Estimated by a model fitted to DFT

crystal & method & remark & work of separation per unit area [J/m^2] \\
\hline
orthorhombic CaAg(010)/tetragonal lanthanum copper oxyselenide (101) junction & ML-predicted r²SCAN+rVV10 & this method failed a lab check: work of separation & 1.36 \\
P63/mmc Pt2B(0001) on Pnma BaI2(001) & ML-predicted r²SCAN+rVV10 & this method failed a lab check: work of separation & 0.99 \\
rhombohedral cesium germanium iodide (11-20)/orthorhombic barium zinc fluoride (010) junction & ML-predicted r²SCAN+rVV10 & - & 0.23 \\
cubic iridium(111)/rhombohedral nickel(II) sulfide (10-11) junction & ML-predicted r²SCAN+rVV10 & - & 2.68 \\
cubic MgPd(111)/cubic TiIr3(100) junction & ML-predicted r²SCAN+rVV10 & - & 3.77 \\
cubic lithium sulfide (111)/tetragonal tin dioxide (101) junction & ML-predicted r²SCAN+rVV10 & - & 0.92 \\
fcc cobalt(100)/tetragonal zinc silicon arsenide (100) junction & ML-predicted r²SCAN+rVV10 & this method failed a lab check: work of separation & 2.34 \\
P4/mmm CuAu(110) on Fm-3m Ni(110) & ML-predicted r²SCAN+rVV10 & - & 3.29 \\
D0a TaNi3(001)/tetragonal bismuth oxyiodide (001) junction & ML-predicted r²SCAN+rVV10 & this method failed a lab check: work of separation & 0.83 \\
β′-TaRu(101)/hexagonal gallium(II) sulfide (0001) junction & ML-predicted r²SCAN+rVV10 & this method failed a lab check: work of separation & 0.94 \\
Fm-3m Ac(110) on Pnma LaYO3(110) & ML-predicted r²SCAN+rVV10 & this method failed a lab check: work of separation & 1.28 \\
cubic potassium zinc fluoride (100)/α-Li3N(11-20) junction & ML-predicted r²SCAN+rVV10 & - & 1.87 \\
delafossite PtCoO2(0001)/ε-GaSe(0001) junction & ML-predicted r²SCAN+rVV10 & this method failed a lab check: work of separation & 2.08 \\
tetragonal magnesium fluoride (110)/cubic germanium(100) junction & ML-predicted r²SCAN+rVV10 & - & 0.55 \\
P63/mmc V2GaC(0001) on P63/mmc Sr(10-11) & ML-predicted r²SCAN+rVV10 & - & 2.03 \\
Fm-3m NiSi2(110) on P31c Si3N4(10-10) & ML-predicted r²SCAN+rVV10 & this method failed a lab check: work of separation & 2.36 \\
CsCl-type thorium monotelluride (110)/cubic rubidium chloride (110) junction & ML-predicted r²SCAN+rVV10 & this method failed a lab check: work of separation & 0.52 \\
tetragonal AlGaAs2(100) [zincblende (110)]/cubic lithium bromide (110) junction & ML-predicted r²SCAN+rVV10 & - & 0.8 \\
cubic yttrium nitride (100)/orthorhombic Sr3GeO(100) junction & ML-predicted r²SCAN+rVV10 & - & 0.56 \\
P4/mmm TaRu(101) on Pmn21 Te2SO7(010) & ML-predicted r²SCAN+rVV10 & this method failed a lab check: work of separation & 0.92 \\
tetragonal magnesium fluoride (110)/tetragonal HgCdTe2(100) [zincblende (110)] junction & ML-predicted r²SCAN+rVV10 & - & 0.52 \\
tetragonal Hf3Te2(001)/half-Heusler ThNiSn(110) junction & ML-predicted r²SCAN+rVV10 & this method failed a lab check: work of separation & 0.85 \\
hexagonal Mo2GaC(10-12)/trigonal SrMg2Bi2(10-11) junction & ML-predicted r²SCAN+rVV10 & this method failed a lab check: work of separation & 1.49 \\
β-YSF(10-10)/α-Nd2S3(101) junction & ML-predicted r²SCAN+rVV10 & - & 0.9 \\
Cmcm ZrTe5(010) on R-3m Ba2NF(0001) & ML-predicted r²SCAN+rVV10 & this method failed a lab check: work of separation & 0.51 \\
P-62m Pd2Ge(10-10) on Pm-3m Ca3BiN(110) & ML-predicted r²SCAN+rVV10 & this method failed a lab check: work of separation & 1.63 \\
cubic aluminum arsenide (110)/tetragonal lanthanum copper oxysulfide (001) junction & ML-predicted r²SCAN+rVV10 & - & 1.3 \\
hexagonal lanthanum(0001)/tetragonal FeNi(101) junction & ML-predicted r²SCAN+rVV10 & - & 2.89 \\
tetragonal NbPd3(101)/CrB-type tantalum monoboride (111) junction & ML-predicted r²SCAN+rVV10 & - & 4.82 \\
hexagonal tungsten carbide (10-10)/tetragonal Ta3B2(100) junction & ML-predicted r²SCAN+rVV10 & - & 5.34 \\
β-BeO2H2(001)/cubic barium sulfide (100) junction & ML-predicted r²SCAN+rVV10 & - & 0.67 \\
rhombohedral KErS2(0001)/orthorhombic bismuth oxysulfide (021) junction & ML-predicted r²SCAN+rVV10 & - & 0.6 \\